ML-DFT-r2SCAN gives Na2ZnO2 (I4/mmm) a shear modulus G of 26.5 GPa.
ML-DFT-r2SCAN predicts that HfTaAl (Fmmm) has a shear modulus G of 93 GPa.
ML-DFT-r2SCAN predicts that Mn3Ru2NiAs3 (Amm2) has a shear modulus G of 60 GPa.
ML-DFT-r2SCAN predicts that Ta3Co2Si3 (Cmcm) has a shear modulus G of 137 GPa.